Neural-network predictions for known or invented materials (not first-principles results)

crystal	symmetry	functional	estimated energy gap [eV]
triclinic Sr3HfSe5	P-1	ML-r²SCAN+U	1.66
N12Co6Zn	Im-3	ML-r2SCAN	0.00
monoclinic PdSO3	C2/m	ML-r²SCAN+rVV10	0.81
CsTl3Br4	Cmcm	ML-r2SCAN	2.85
monoclinic Te4O7Cl	P21	ML-r²SCAN+U	2.26
rhombohedral Hf4NbB5	R-3m	ML-r2SCAN	0.00
Sn20H14N2O8	P21/c	ML-r²SCAN+rVV10	1.07
monoclinic In12Cu3Si8Ag	P2/m	ML-r2SCAN	0.00
trigonal HgBr2	P-3m1	ML-r²SCAN+rVV10	1.96
monoclinic Nb2MoO8	P21/m	ML-r²SCAN+U	2.27
Si64N	Imma	ML-r2SCAN	0.00
orthorhombic LaAg2Al	Pnma	ML-r2SCAN	0.00